Neural-network predictions (not calculations).

Calculations on the ZnWO$_{4}$(010)/CoAl(100) interface, coincidence cell 4 with ML-r²SCAN+rVV10 (remark: this method failed a lab check) yield a W$_{sep}$ of 2.39 J/m2. With ML-r²SCAN+rVV10, we obtain for the SiO$_{2}$(100) [I$\bar{4}$2d]/CaMgC$_{2}$O$_{6}$(10$\bar{1}$4) interface (remark: this method failed a lab check) a W$_{sep}$ of 1.82 J/m2. With ML-r²SCAN+rVV10, we obtain for Cmcm NbB(010) on R-3m RbLaO2(10-14) (remark: this method failed a lab check) a W$_{sep}$ of 1.44 J/m2. Calculations on the HoHg(100)/NaInSe$_{2}$(10$\bar{1}$4) interface with ML-r²SCAN+rVV10 (remark: this method failed a lab check) yield a W$_{sep}$ of 2.19 J/m2. With ML-r²SCAN+rVV10, we obtain for the Pt$_{3}$Ge$_{2}$(100)/trigonal SiO$_{2}$(01$\bar{1}$1) interface (remark: this method failed a lab check) a W$_{sep}$ of 1.26 J/m2. With ML-r²SCAN+rVV10, we obtain for the Zn$_{2}$V$_{2}$O$_{7}$(110)/Lu$_{2}$Si$_{2}$O$_{7}$(110) interface (remark: this method failed a lab check) a W$_{sep}$ of 1.44 J/m2. Calculations on the Ca$_{4}$Sb$_{2}$O(001)/monoclinic ZrO$_{2}$(11$\bar{1}$) interface with ML-r²SCAN+rVV10 (remark: this method failed a lab check) yield a W$_{sep}$ of 0.79 J/m2. With ML-r²SCAN+rVV10, we obtain for the Ti$_{5}$Se$_{4}$(110)/PdS(101) interface, coincidence cell 2 (remark: this method failed a lab check) a W$_{sep}$ of 1.39 J/m2.